# Learned estimates of DFT results

formula	space group	system	theory	ionization potential (IP) [eV]
VBaO₃F(111̄) surface	C2/m, no. 12	from the bulk band edges	ML-HSE06	7.74
Sr2PdGe2O7	P-421m	(100) surface, from the bulk band edges	ML-r²SCAN+U	6.10
Mn₂Sr₃O₈(0001) surface	R3̄m, no. 166	from the bulk band edges	ML-r²SCAN+U	3.78
Mg₂SiS₄(121) surface	Pnma, no. 62	from the bulk band edges	ML-r2SCAN	6.88
ZnPt(CN)4	P42/mcm	(102) surface, from the bulk band edges	ML-r2SCAN	7.88
CdRb₂GeSe₄(001) surface	Fddd, no. 70	from the bulk band edges	ML-r2SCAN	4.97
SnBaAs₂O₇(001) surface	P2₁/c, no. 14	from the bulk band edges	ML-HSE06	6.78
NbTaSi₂N₆(112) surface	Pmc2₁, no. 26	from the bulk band edges	ML-HSE06	6.69
Ga₂In₂SiTe₄(110) surface	P4̄, no. 81	from the bulk band edges	ML-r²SCAN+rVV10	5.16
Rb3TiOF5	I4mm	(116) surface, from the bulk band edges	ML-HSE06	6.87
Al₂Te₂O₉(112̄0) surface	R3̄c, no. 167	from the bulk band edges	ML-r²SCAN+U	9.45
TaBaRbSe₄(001) surface	Pnma, no. 62	from the bulk band edges	ML-r²SCAN+rVV10	4.73